Task: estimate the ML-r2SCAN result for the (10-1) facet of C<sub>12</sub>H<sub>10</sub>O<sub>2</sub> (space group P-1).
Answer: estimated surface electronic gap 2.47 eV

Task: estimate the ML-r2SCAN+rVV10 result for the (11-1) surface of Tl2ZrO3 (space group C2/m).
Answer: estimated surface electronic gap 1.94 eV

Q: What does ML-r2SCAN give for the (110) facet of BeSe (beryllium selenide) (space group F-43m)?
A: The estimated surface electronic gap is 2.88 eV.

Task: estimate the ML-r2SCAN+rVV10 result for the (0001) surface of InSiSe3 (space group P-31m).
Answer: estimated surface electronic gap 1.20 eV

Q: What does ML-r2SCAN give for the (110) facet of chalcopyrite BeGeP<sub>2</sub>?
A: The estimated surface electronic gap is 0.68 eV.

Task: estimate the ML-r2SCAN result for the (010) facet of Mg<sub>2</sub>SiS<sub>4</sub> (space group Pnma).
Answer: estimated surface electronic gap 2.94 eV

Task: estimate the ML-r2SCAN result for the (010) facet of ThMg<sub>6</sub>TiHg<sub>3</sub>O<sub>13</sub> (space group P-1).
Answer: estimated surface electronic gap 1.92 eV

Task: estimate the ML-r2SCAN+rVV10 result for the (101) surface of AgAlSe2 (space group P42/m).
Answer: estimated surface electronic gap 2.62 eV

Task: estimate the ML-r2SCAN+rVV10 result for the (001) surface of Ca2Ga5P5 (space group Pnma).
Answer: estimated surface electronic gap 0.44 eV

Q: What does ML-r2SCAN+rVV10 give for the (001) facet of PbLa<sub>2</sub>ZnS<sub>5</sub> (space group I4/mcm)?
A: The estimated surface electronic gap is 1.83 eV.

Task: estimate the ML-r2SCAN result for the (0001) surface of KMgP (space group P63/mmc).
Answer: estimated surface electronic gap 0.94 eV

Q: What does ML-r2SCAN give for the (11-2) facet of Ca<sub>2</sub>Mg(ScO<sub>3</sub>)<sub>2</sub> (space group C2/m)?
A: The estimated surface electronic gap is 3.78 eV.